These calculated values have been blurred a little, so none is exact.

The approximate HSE result for the E(+2/0) - E_VBM of Ge on Al's site next to Zr on Al's site in α-Al2O3 (R-3c) is 4.75 eV.
At the approximate r²SCAN level, the E(0/-2) - E_VBM for B on Si's site next to interstitial F in 4H-SiC (P63mc) (remark: B_Si–F_i can rearrange into a lower defect) is about 1.47 eV.
Turning to a vacancy of O next to a vacancy of O in HfZrO4 (Pc, an ordered alloy), the approximate PBE0 E(+1/0) - E_VBM amounts to 4.3 eV.
According to approximate HSE, the E(+2/+1) - E_VBM for hafnium on the yttrium site next to zirconium on the yttrium site (HfY–ZrY) in cubic yttrium oxide (Ia-3, no. 206) equals 4.89 eV.
Note that the approximate HSE E(+1/0) - E_VBM for titanium on the hafnium site next to an oxygen vacancy (TiHf–VO) in hafnon (hafnium silicate) is about 3.93 eV.
